| Crystal | Symmetry | Case | Functional | Formation enthalpy [eV] |
|---|---|---|---|---|
| Ag2HgSiS4 | I-42m | neutral vacancy on the mercury sublattice, mercury chemical potential at its upper limit | ML-r²SCAN | 1.70 |
| Mn6Ge2CN | P4/mmm | neutral vacancy on the nitrogen sublattice, nitrogen chemical potential at its upper limit | ML-r²SCAN | 1.40 |
| cadmium mercury selenide (CdHg3Se4) | P-43m | neutral vacancy on the selenium sublattice, selenium chemical potential at its upper limit | ML-r²SCAN | 1.52 |
| intermetallic Fe3Ga | Pm-3n | neutral vacancy on the gallium sublattice, gallium chemical potential at its upper limit | ML-r²SCAN | 2.54 |
| barium lead tungsten oxide (Ba2PbWO6) | Fm-3m | neutral vacancy on the oxygen sublattice, oxygen chemical potential at its upper limit | ML-r²SCAN+U | 5.03 |
| intermetallic SrAg5 | P6/mmm | neutral vacancy on the silver sublattice, silver chemical potential at its upper limit | ML-r²SCAN | 0.71 |
| CaSiO3 | C2/c | neutral vacancy on the oxygen sublattice, oxygen chemical potential at its upper limit | ML-r²SCAN | 5.59 |
| Cr2GeO5 | Cmcm | neutral O vacancy, O-rich | ML-r²SCAN+U | 4.54 |
| intermetallic Y5Al12GaPd3 | Pmm2 | neutral vacancy on the palladium sublattice, palladium chemical potential at its upper limit | ML-r²SCAN | 2.76 |
| Cu23ZnThAs7S32 | Cm | neutral vacancy on the sulfur sublattice, sulfur chemical potential at its upper limit | ML-r²SCAN | 1.00 |
| stannite-type Cu2CdGeTe4 | - | neutral vacancy on the copper sublattice, copper chemical potential at its upper limit | ML-r²SCAN+rVV10 | 0.13 |
| zinc manganese vanadium nitride (Zn3MnVN4) | P-421m | neutral vacancy on the nitrogen sublattice, nitrogen chemical potential at its upper limit | ML-r²SCAN | 1.72 |
| NaTaO3 | P-1 | neutral O vacancy, O-rich | ML-r²SCAN | 6.15 |
| Ti3IrSe8 | R-3m | neutral Ir vacancy, Ir-rich | ML-r²SCAN | 2.60 |
| samarium cobalt germanide (SmCo2Ge2) | I4/mmm | neutral vacancy on the germanium sublattice, germanium chemical potential at its upper limit | ML-r²SCAN | 3.02 |
| gold boride (AuB) | Pnma | neutral vacancy on the boron sublattice, boron chemical potential at its upper limit | ML-r²SCAN | 0.19 |